Formula; Symmetry; Case; Theory; Remark; (+1/0) level relative to the valence band maximum [eV]
strontium monosulfide (SrS); Fm-3m; P_S defect; ML-r²SCAN+rVV10 with HSE06 band edges; further charges may be stable; 0.63
Hf(SO₃)₂; Pm; Oᵢ defect; ML-r²SCAN with HSE06 band edges; further charges may be stable; 1.20
Cu₂MgSiS₄; I-42m; S_Cu defect; ML-r²SCAN with HSE06 band edges; further charges may be stable; 0.51
AgZn2GaTe4; I-42m; Ga on Zn's site; ML-r²SCAN with HSE06 band edges; further charges may be stable; 1.56
CaZrV₂O₈; I-4m2; Br_O defect; ML-r²SCAN with HSE06 band edges; further charges may be stable; 3.07
ordered Hg₀.₇₅Cd₀.₂₅S; Pmn2₁; Hᵢ defect; ML-DD-RSH-CAM; further charges may be stable; 1.12
Y7AlO12; P-1; Se on O's site; ML-HSE06 hybrid DFT; further charges may be stable; 1.49
KSb₂Se₄; P-1; F_Se defect; ML-HSE06 hybrid DFT; further charges may be stable; 1.14